Estimated by a model fitted to DFT

ML-predicted HSE06 run on wurtzite zinc oxide in P63mc, #186, Li–Mn defect pair (Li_Zn–Mn_i) finished: association energy (Li_Zn⁻ + Mn_i²⁺ ⇌ (Li_Zn-Mn_i)⁺, isolated defects minus complex) = 1.78 eV